Learned estimates of DFT results for materials that may not exist (not simulated directly):

Calculations on a-Si12Sb12Te17Se59 with an ML model of a learned potential yield a mass density (ρ) of 4.42 g cm⁻³.
With ML-DFT (r2SCAN), we obtain for Th2Si3Au3 in No. 6 a bulk modulus K of 120 GPa.
With ML-DFT (r2SCAN), we obtain for K2CuBTe2Pb in No. 4 a predicted band gap E_g of 1.42 eV.
Calculations on LiTi2O (lithium titanium oxide) in No. 67 with ML-r2SCAN+rVV10 yield a predicted band gap E_g of 0.00 eV.